Machine-learning estimates, not calculations

P-62m NaO(10-10) on P42/mnm MgF2(100); surrogate r2SCAN+rVV10; work of separation W_sep 0.9 J/m²